Approximate values: calculated results with some random noise added.

We consider the (V_Hf + Ta_Hf) complex in ordered Hf0.5Zr0.5O2 (Pc, an ordered alloy) (remark: the host may rearrange around Ta_Hf–v_Hf(0); the host may rearrange around v_Hf(-1); v_Hf can rearrange into a lower defect), for which the approximate PBE0 binding energy (positive if they attract) (Ta_Hf(+1) + v_Hf(-1) → Ta_Hf–v_Hf(0)) is -0.3 eV.
For reference, the approximate r²SCAN binding energy (positive if they attract) (Al_Ti(-1) + F_O(+1) → Al_Ti–F_O(0)) for Al on Ti's site next to F on O's site in tetragonal SrTiO3 (I4/mcm) (remark: sensitive to the host's soft mode; the perfect host can distort, which the reference lacks) is about 0.34 eV.
Approximate PBE0 | the (Ti_Zr + C_O) complex in monoclinic zirconium oxide (P21/c) (remark: some electrons of C_O–Ti_Zr(-3) may be the host's own) | binding energy (positive if they attract) (C_O(-2) + Ti_Zr(-1) → C_O–Ti_Zr(-3)) | about -0.56 eV
In the approximate r²SCAN description of the (O_N + C_N) complex in 2H-aluminium nitride, the binding energy (positive if they attract) (C_N(0) + O_N(+1) → C_N–O_N(+1)) is -0.08 eV.
In the approximate r²SCAN description of Ta on Mo's site next to a vacancy of S in 2H-MoS2 (P63/mmc), the binding energy (positive if they attract) (Ta_Mo(-1) + v_S(0) → Ta_Mo–v_S(-1)) is 0.1 eV.
Checked the approximate r²SCAN binding energy (positive if they attract) (Ca_Al(+1) + Zn_Al(0) → Ca_Al–Zn_Al(+1)) for the (Zn_Al + Ca_Al) complex in α-aluminium oxide (remark: the host may rearrange around Ca_Al–Zn_Al(+1)) and got -0.13 eV.
Evaluating the binding energy (positive if they attract) (Ga_Al(0) + Ge_Al(+1) → Ga_Al–Ge_Al(+1)) for the (Ge_Al + Ga_Al) complex in 2H-aluminium nitride with approximate r²SCAN gives -0.1 eV.
Checked the approximate r²SCAN binding energy (positive if they attract) (Ga_Al(0) + Zr_Al(-1) → Ga_Al–Zr_Al(-1)) for the (Zr_Al + Ga_Al) complex in wurtzite aluminium nitride and got about 0.00 eV.
For the (Ge_Si + F_O) complex in α-quartz silicon dioxide, approximate PBE0 gives the binding energy (positive if they attract) (F_O(+1) + Ge_Si(0) → F_O–Ge_Si(+1)) as -0.30 eV.
We report the approximate HSE binding energy (positive if they attract) (F_O(+1) + Zn_Sn(-1) → F_O–Zn_Sn(0)) for the (Zn_Sn + F_O) complex in rutile stannic oxide as 1.04 eV.
For the (C_As + Be_B) complex in zinc-blende boron monoarsenide (remark: Be_B–C_As(0) may not be converged), the binding energy (positive if they attract) (Fermi level at the valence band's top) expected from approximate HSE is about 0.60 eV.
In the case of the (Li_Al + Ge_Al) complex in 2H-aluminium nitride, the binding energy (positive if they attract) (Ge_Al(+1) + Li_Al(-1) → Ge_Al–Li_Al(0)) from approximate PBE0 is about 0.88 eV.
